Estimates for ideal, clean interfaces

Task: estimate the ML-predicted r2SCAN+rVV10 result for a film of Pnma platinum silicide (101) on P6/mmm YGa2(11-20).
Answer: work of separation per unit area 2.74 J m-2

Task: estimate the ML-predicted r2SCAN+rVV10 result for Pnma SrSnO3(001) on Pnma PrScO3(001).
Answer: work of separation per unit area 3.09 J m-2

Task: estimate the ML-predicted r2SCAN+rVV10 result for a film of Pm-3m scandium trialuminide (111) on P-31c Ti6O(0001).
Answer: work of separation per unit area 3.84 J m-2

Task: estimate the ML-predicted r2SCAN+rVV10 result for a film of I4/mcm dihafnium silicide (211) on I-43d Cu15Si4(110).
Answer: work of separation per unit area 3.61 J m-2

Q: What does ML-predicted r2SCAN+rVV10 give for a film of P6_3/mmc magnesium(0001) on Fddd scandium(III) telluride (001) (remark: this method failed a lab check: work of separation)?
A: The work of separation per unit area is 0.59 J m-2.

Task: estimate the ML-predicted r2SCAN+rVV10 result for a film of I4/mmm indium(110) on P6_3/mmc AlTi4N3(0001).
Answer: work of separation per unit area 3.04 J m-2

Task: estimate the ML-predicted r2SCAN+rVV10 result for a film of P2_12_12 Pd7Se4(110) on Pnma cobalt monoboride (001).
Answer: work of separation per unit area 3.15 J m-2

Task: estimate the ML-predicted r2SCAN+rVV10 result for P-6m2 TaN(10-10) on P63/mmc MoSe2(0001) (remark: this method failed a lab check: work of separation).
Answer: work of separation per unit area 0.46 J m-2

Q: What does ML-predicted r2SCAN+rVV10 give for a film of Pm-3m MgAg(110) on Pnma YCuS2(100) (remark: this method failed a lab check: work of separation)?
A: The work of separation per unit area is 0.82 J m-2.

Task: estimate the ML-predicted r2SCAN+rVV10 result for the rock salt-structured sodium fluoride (001)–ruthenium aluminide (110) interface (remark: this method failed a lab check: a work of adhesion's change between two substrates).
Answer: interface separation energy 0.36 J m-2

Task: estimate the ML-predicted r2SCAN+rVV10 result for the β-NaFeO2-structured lithium gallate (100)–strontium(111) interface (remark: this method failed a lab check: a work of adhesion's change between two substrates).
Answer: interface separation energy 2.27 J m-2

Task: estimate the ML-predicted r2SCAN+rVV10 result for Pnma SrNbO3(100) on P31c Si3N4(10-10) (remark: this method failed a lab check: work of separation).
Answer: work of separation per unit area 2.73 J m-2

Q: What does ML-predicted r2SCAN+rVV10 give for R-3m HgIn(01-12) on I4/mmm MoSi2(001)?
A: The work of separation per unit area is 1.45 J m-2.

Task: estimate the ML-predicted r2SCAN+rVV10 result for a film of P4/mmm TaRu(110) on Pm-3m K3OI(100) (remark: this method failed a lab check: work of separation).
Answer: work of separation per unit area 2.09 J m-2

Task: estimate the ML-predicted r2SCAN+rVV10 result for the rutile-structured osmium dioxide (101)–barium(110) interface (remark: this method has passed no lab check, and failed one on pairs that react).
Answer: interface separation energy 2.42 J m-2

Q: What does ML-predicted r2SCAN+rVV10 give for a film of Pnma Sr2Sn(001) on Pnma calcium stannate (010)?
A: The work of separation per unit area is 1.93 J m-2.